Estimates, from a fitted model

Columns: ML-estimated thermal conductivity [W/(m K)]; ML-estimated melting temperature T_m [K]
As0.9Sb0.1, 1.8 840
AgCu2AsS4, 1.0 930
Mn₅Si₀.₂P₀.₈Al₂, 5.5 1400
K₉SbSe₆, 0.71 990
Ge₂Rh, 15 1300
Ba₃YbAuS₄Cl₄, 0.73 1200
Cd₀.₁Sr₀.₉F₂, 2.9 1600
SrMnAs2, 3.0 1500
GdHTe₃O₆, 1.2 1100
Ba3TbRhO6, 1.3 2000
Ca₄K₃ZrF₁₅, 2.0 1200
TbCoAs, 2.6 1700
FeAgBr₃, 0.74 700
antimony pentaselenide, 1.0 680
NaLi₃BeZnSe₄, 1.5 1200
K₃TlO₂, 1.3 880